# Surrogate-model predictions

[ML-r²SCAN+rVV10] LiSb2SeS3 (R-3m, rhombohedral): ρ_calc = 4.3 g/cm3
[ML-r2SCAN] CrW3S8 (P-6m2, hexagonal): ρ_calc = 6.5 g/cm3
[ML-r²SCAN+U] CaNiO2 (P2_1, monoclinic): ρ_calc = 4.6 g/cm3
[ML-r2SCAN] Sr3La6Tb2Au9 (R3, rhombohedral): ρ_calc = 9 g/cm3
[ML-r²SCAN+rVV10] In4BiSb5 (I4/mmm, tetragonal): ρ_calc = 7.5 g/cm3
[ML-r²SCAN+U] Ti2VO4 (P4122): ρ_calc = 4.5 g/cm3
[ML-r2SCAN] LiGaSn2(BO3)4 (R-3): ρ_calc = 4.7 g/cm3
[ML-r2SCAN] HfAgAlC (P6_3mc, hexagonal): ρ_calc = 8.8 g/cm3
[ML-HSE06] Sr3Y4O9 (R3, rhombohedral): ρ_calc = 5.0 g/cm3
[ML-r²SCAN+rVV10] AgHf2Te4 (Fd-3m): ρ_calc = 7.8 g/cm3
[ML-r2SCAN] Hf3Ir3In2Sb (Imm2, orthorhombic): ρ_calc = 14 g/cm3
[ML-r2SCAN] GaNiIr2Pt (C2/m, monoclinic): ρ_calc = 17 g/cm3
[ML-r2SCAN] TlSn2AlSe4 (C2/m, monoclinic): ρ_calc = 5.8 g/cm3
[ML-r2SCAN] Ca8Tb2Ir (C2/m): ρ_calc = 3.4 g/cm3
[ML-r2SCAN] FeCu8 (I4/mmm, tetragonal): ρ_calc = 9.0 g/cm3
[ML-r2SCAN] La31InO32Te8S16 (Cmm2, orthorhombic): ρ_calc = 5.8 g/cm3